Predictions of a model fitted to DFT:

| crystal | space group | case | functional | remark | result |
|---|---|---|---|---|---|
| AgNi3Fe2O10B2 | P21/c | (010) slab | ML-r2SCAN+U | - | specific surface energy 1.22 J/m^2 |
| junction between SrZr0.5Ti0.5O3 and CaTiO3, strained to CaZrO3 (001) | - | - | an ML model of a dielectric-dependent hybrid + spin-orbit coupling | this method failed a lab check | conduction band offset ΔE_c (positive if lower in SrZr0.5Ti0.5O3) -0.61 eV |
| MgAg2Au | I4/mmm | (100) surface | ML-r2SCAN | - | specific surface energy 1.01 J/m^2 |
| palladium | - | single tin impurity atom | ML-r2SCAN | - | enthalpy of solution from the pure element -2.04 eV |